Rough figures, taken from calculations and perturbed at random

Q: What does approximate HSE06 give for the Lu_Hf-Cu_i pair in monoclinic HfO2?
A: The binding energy of the pair in charge state 0 is 0.35 eV.